{"compound": "(011)-oriented Ba2PF surface", "space_group": "Pmmn, orthorhombic", "method": "ML-DFT-r2SCAN", "E_vac − E_VBM [eV]": 2.60}
{"compound": "(100)-oriented K2CdSnBr2Cl4 surface", "space_group": "P2_1/c, monoclinic", "method": "ML-r2SCAN+rVV10", "E_vac − E_VBM [eV]": 6.08}